formula	symmetry	system	functional	remark	result
Ba4Ge7Te3P16Se8	#62	-	ML-r2SCAN+rVV10	-	electron band mass 0.84 m₀
ZnAl3O5	#186	-	ML-r2SCAN	-	ΔH_f -2.82 eV atom⁻¹
Pb2In3Br7	#36	-	ML-HSE06	-	estimated bandgap energy 2.79 eV
YSi on CdS(10-10)	-	-	ML-r2SCAN with HSE06 band edges	this method failed a lab check	n-type Schottky barrier -0.08 eV
O2CrCo9	#160	-	ML-r2SCAN	-	estimated bandgap energy 0.00 eV
ScHfNi2Sb2	I-42d	(112) surface	ML-r2SCAN	-	surface energy per unit area 1.51 J/m²
TiO2	Pbcn	Al on Ti's site, in the growth that favours it most	ML-r2SCAN with HSE06 band edges	further charges may be stable	midgap formation energy 0.42 eV
Ag3BiAl4O12	#204	-	ML-r2SCAN	-	estimated bandgap energy 1.32 eV
SrWO4(001)/Cu2SiSe3(010)	-	-	ML-r2SCAN+rVV10 with HSE06 band edges	-	barrier height for holes going from SrWO4 to Cu2SiSe3 -3.83 eV
Ti5MoCo4	#139	-	ML-r2SCAN	-	ΔH_f -0.32 eV atom⁻¹
Ga2BiBSe7	Ama2	-	ML-r2SCAN and r2SCAN+rVV10	-	total (electronic + ionic) dielectric constant 14.5
Sr5VIn2N7	Imm2	-	ML-r2SCAN	without LO-TO splitting	maximum zone-center phonon frequency (no LO-TO splitting) 788 cm⁻¹
amorphous Be0.6Ca0.4O/Si heterojunction	-	-	ML-r2SCAN with hybrid band edges	a learned potential made the glass; this method failed a lab check	conduction band offset (CBO, Be0.6Ca0.4O1 relative to Si) 2.05 eV
amorphous Ge37Sn12Te36Se15	-	-	ML-r2SCAN+rVV10	a learned potential made the glass	mass density 5.49 g/cm3
Rb4NaVWO4F8	#25	-	ML-r2SCAN+rVV10	-	hole mass 8.6 m₀
Mg8Al5N10I	#74	T/K = 300	ML-r2SCAN	-	isotopically pure lattice thermal conductivity 11.7 W/mK